Surrogate-model predictions

Compound  Symmetry  Case  Theory  Remark  Result
wurtzite GaN  P63mc  Hf on Ga's site next to Sc on Ga's site  surrogate HSE06  -  E_bind (positive means attraction) for EF at the VBM 0.1 eV
4H-silicon carbide  -  nearest-neighbor K_i–Fe_i pair  surrogate HSE06  -  E_bind (positive means attraction) for neutral pair from neutral constituents 0.31 eV
HfO2  Pca21  C on Hf's site next to Nb on Hf's site  ML-estimated HSE06  shallow levels aren't counted  transition level ε(2+/+) measured from the VBM 0.83 eV
alpha-alumina  No. 167  nearest-neighbor Ti_Al–Ag_Al pair  estimated HSE06  shallow levels aren't counted  transition level ε(2+/+) measured from the VBM 0.04 eV